film of PtSn2 on 4H-SiC(0001); ML-r²SCAN with HSE06 band edges (remark: this method failed a lab check); Schottky barrier Φn 1.51 eV
film of TiNi on c-BN(001); ML-r²SCAN with HSE06 band edges (remark: this method failed a lab check); Schottky barrier Φn 3.32 eV
ZrIr2 on AlGaN2(10-10); ML-r²SCAN with HSE06 band edges (remark: this method failed a lab check); Schottky barrier Φn 2.02 eV
film of ScIr2 on Ge(111); ML-r²SCAN with HSE06 band edges (remark: this method failed a lab check); Schottky barrier Φn 0.48 eV
film of Ta2Si on β-Ga2O3(100); ML-r²SCAN with HSE06 band edges (remark: this method failed a lab check); Schottky barrier Φn 0.28 eV
film of PtGe2 on Si(111); ML-r²SCAN with HSE06 band edges (remark: this method failed a lab check); Schottky barrier Φn 0.75 eV
film of Cr3Ga on ZnSe(001); ML-r²SCAN with HSE06 band edges (remark: this method failed a lab check); Schottky barrier Φn 1.18 eV
film of PdCu on ZnSe(110); ML-r²SCAN with HSE06 band edges (remark: this method failed a lab check); Schottky barrier Φn 1.04 eV